Estimates for ideal, clean interfaces

Im-3m Li(110) on P63mc GaN(11-20) / ML-estimated r2SCAN+rVV10 (remark: this method failed a lab check: work of separation) / work of separation (WoS): 1.8 J m⁻²
Au(111)/fluorite-type CoSi₂(110) stack / ML-estimated r2SCAN+rVV10 (remark: this method has passed no lab check, and failed one on pairs that react) / interfacial cleavage energy: 2.5 J m⁻²